Surrogate-model predictions

- orthorhombic Pb2OClF(010)/kesterite-type Cu2ZnGeTe4(001): ML-estimated r2SCAN+rVV10 interface separation energy 0.4 J m-2
- orthorhombic Cu3Sn(100)/cubic Ir(111): ML-estimated r2SCAN+rVV10 interface separation energy 4.1 J m-2
- orthorhombic Ti9Se2(100)/cubic FeNi3(110): ML-estimated r2SCAN+rVV10 interface separation energy 5 J m-2
- P21/m MoTe2(001) on P4/mcc NbTe4(100): ML-estimated r2SCAN+rVV10 interface separation energy 0.3 J m-2
- P-6m2 WN(10-10) on I-42d MgGeP2(101): ML-estimated r2SCAN+rVV10 (remark: this method failed a lab check: work of separation) interface separation energy 1 J m-2
- cubic LaSn3(111)/scheelite HfGeO4(001): ML-estimated r2SCAN+rVV10 (remark: this method failed a lab check: work of separation) interface separation energy 0.7 J m-2
- C49 HfGe2(010)/orthorhombic LaGaO3(001): ML-estimated r2SCAN+rVV10 (remark: this method failed a lab check: work of separation) interface separation energy 2.1 J m-2
- orthorhombic V2C(010)/hexagonal MoSe2(0001): ML-estimated r2SCAN+rVV10 (remark: this method failed a lab check: work of separation) interface separation energy 1.3 J m-2
- cubic Rb2PtCl6(110)/tetragonal SnO2(110): ML-estimated r2SCAN+rVV10 interface separation energy 0.4 J m-2
- face-centered cubic Pd(110)/rhombohedral Ca2PI(0001): ML-estimated r2SCAN+rVV10 (remark: this method failed a lab check: work of separation) interface separation energy 1 J m-2
- cubic Laves phase LuIr2(110)/rhombohedral SbI3(01-12): ML-estimated r2SCAN+rVV10 (remark: this method failed a lab check: work of separation) interface separation energy 2.1 J m-2
- Fm-3m Al(111) on Fd-3m Ge(110): ML-estimated r2SCAN+rVV10 (remark: this method failed a lab check: work of separation) interface separation energy 1.6 J m-2
- cubic ScPd3(110)/orthorhombic Ti3B4(001): ML-estimated r2SCAN+rVV10 interface separation energy 3.7 J m-2
- ilmenite-type CaSnO3(10-14)/rhombohedral RbIO3(11-20): ML-estimated r2SCAN+rVV10 interface separation energy 0.9 J m-2
- hexagonal HfB2(10-11)/cubic TaN(100): ML-estimated r2SCAN+rVV10 interface separation energy 3.2 J m-2
- cubic TmAu(100)/face-centered cubic Ag(100): ML-estimated r2SCAN+rVV10 interface separation energy 2.5 J m-2